Surrogate-model predictions

Within estimated r2SCAN+rVV10, P4/nmm ZrSiSe(001) on P4/mmm TiAlN2(001) [rock salt (100)] is found to have a separation work of 1.2 J m⁻².
Within estimated r2SCAN+rVV10, Pd(111) on GeO2(100) (rutile structure) (remark: this method failed a lab check: a work of adhesion's change between two substrates) is found to have an ideal work of separation (W_sep) of 0.7 J m⁻².
a film of hexagonal NbB2(0001) on orthorhombic BaCO3(100) was studied in estimated r2SCAN+rVV10 (remark: this method failed a lab check: work of separation), where its separation work equals 1.3 J m⁻².
Within estimated r2SCAN+rVV10, a film of trigonal Hf2N2S(0001) on cubic Mg2Sn(111) is found to have a separation work of 0.9 J m⁻².